Estimates from a network trained on simulations for materials that may not exist (not simulated directly).

ML-r2SCAN+rVV10 run on Sn(100)/WSSe monolayer (S side down) finished: rigid work of separation = 0.4 J/m2
ML-r2SCAN+rVV10 run on Bi(01-12)/GaS monolayer finished: rigid work of separation = 0.3 J/m2
ML-r2SCAN+rVV10 run on Zr(0001)/WSSe monolayer (Se side down) finished: rigid work of separation = 1.7 J/m2
ML-r2SCAN+rVV10 run on monolayer WS2 on Rh(111) finished: rigid work of separation = 1.4 J/m2
ML-r2SCAN+rVV10 run on Ir(110)/WS₂ monolayer finished: rigid work of separation = 1.8 J/m2
ML-r2SCAN+rVV10 run on Td-WTe₂/GaS monolayer finished: rigid work of separation = 0.2 J/m2
ML-r2SCAN+rVV10 run on Hf(10-10)/WSSe monolayer (S side down) finished: rigid work of separation = 3.3 J/m2
ML-r2SCAN+rVV10 run on HfSiS/ZrS₂ monolayer finished: rigid work of separation = 0.3 J/m2
ML-r2SCAN+rVV10 run on Zn(0001)/ZrNCl monolayer finished: rigid work of separation = 0.3 J/m2
ML-r2SCAN+rVV10 run on Sb(0001)/PtS₂ monolayer finished: rigid work of separation = 0.3 J/m2
ML-r2SCAN+rVV10 run on Ti(10-11)/WSe₂ monolayer finished: rigid work of separation = 1.9 J/m2
ML-r2SCAN+rVV10 run on monolayer MoSi2N4 on Ta2Se finished: rigid work of separation = 0.3 J/m2